{"formula": "Zn(0001)–1L-InSe interface", "xc": "ML-r²SCAN+rVV10 with HSE06 band edges", "remark": "this method failed a lab check", "electron barrier height [eV]": 0.2}
{"formula": "Sr8GePb5O22", "sg": "R3m, #160", "xc": "ML-r²SCAN", "shear modulus G [GPa]": 45}
{"formula": "barium aluminum tantalate", "sg": "Fm-3m, #225", "case": "neutral vacancy on the tantalum sublattice, Ta-rich conditions", "xc": "ML-r²SCAN", "formation energy [eV]": 16.2}
{"formula": "melt-quenched amorphous SiO2–Y2O3–La2O3 (62.1 mol% SiO2, 20.7 mol% Y2O3, 17.2 mol% La2O3)", "xc": "ML-r²SCAN", "remark": "a learned potential made the glass", "estimated E_gap (incl. tail states) [eV]": 4.5}